Estimated by a model fitted to DFT

According to surrogate hybrid DFT (HSE06), a sodium–oxygen defect pair (Na_i–O_C) in 4H-SiC (remark: shallow levels aren't counted) has a transition level ε(2+/+) measured from the VBM of 1.36 eV.